However they are worded, all statements below give machine-learned estimates of the named method's results, not calculations or measurements. Some random noise has been added.

The estimated HSE06 hybrid DFT binding energy Eb for neutral defects (positive if bound) for Se on O's site next to interstitial Hf in α-quartz SiO2 (P3221) is about -0.1 eV.
This section concerns the In-Cr pair (In_Ge–Cr_i) in zinc-blende Si0.5Ge0.5 (long-range-ordered alloy), whose binding energy Eb (neutral pair from neutral constituents, > 0 is attractive) in estimated HSE06 hybrid DFT is 1.3 eV.
The entry for interstitial cobalt neighboring germanium at the indium position in CuAu-type InGaAs2 (ordered arrangement of the alloy atoms) records the estimated HSE06 hybrid DFT binding energy of the complex for neutral pair from neutral constituents (energy released on pairing) as 0.4 eV.
If estimated HSE06 hybrid DFT is used for Ga on Ge's site next to In on Ge's site in diamond-cubic Ge (Fd-3m), the resulting binding energy of the complex for neutral defects (energy cost of separating the pair) is 0.3 eV.
With estimated r²SCAN+rVV10, the work of adhesion (energy per area to part the interface into relaxed surfaces, leaving the impurity where the energy is lower) for Au (001) in contact with CoSi (110) across an interface containing oxygen at 4.9 atoms per nm² (remark: this method has passed no lab check, and failed one on pairs that react) is about 1.1 J/m^2.
The short answer is that the estimated HSE06 hybrid DFT binding energy (positive if they attract) (between neutral defects) for substitutional phosphorus on the strontium site complexed with substitutional iron on the strontium site in antiferrodistortive SrTiO3 is 0.5 eV.
The estimated HSE06 hybrid DFT pair binding energy for neutral defects (> 0 is attractive) for a defect pair of interstitial Ni and an O-site vacancy in anatase (TiO$_{2}$) is about 0.2 eV.
The short answer is that the estimated r2SCAN meta-GGA segregation energy for substitutional aluminum on the Si site at the interface that Si (111) forms with ZrW2 (remark: an idealized interface) is about -1.2 eV.
The value we adopt for the estimated HSE06 hybrid DFT binding energy (positive if they attract) (between neutral defects) of the tantalum-cobalt pair (Taᵢ–Coᵢ) in monoclinic ZrO₂ (P2₁/c) is 0.15 eV.
The estimated r²SCAN+rVV10 number for the relaxed work of separation (cost per unit area of detaching the film, with the impurity on the more favourable face) of B-terminated NbB2 (0001) coated with Pb (001), with 4.0e14 atoms/cm² of chlorine at the boundary (remark: this method has passed no lab check, and failed one on pairs that react) is 1.2 J/m^2.
Here the binding energy (positive if they attract) (between neutral defects) for Cr on the Zn site complexed with Mo at an interstitial site (Cr_Zn–Mo_i) in TeZn (F-43m) is given by estimated HSE06 hybrid DFT as 2.1 eV.
The estimated HSE06 hybrid DFT functional places the association energy for neutral defects (> 0 is attractive) for a palladium dopant on an aluminum site complexed with a chlorine dopant on an oxygen site in alpha-aluminium oxide at about 1.73 eV.
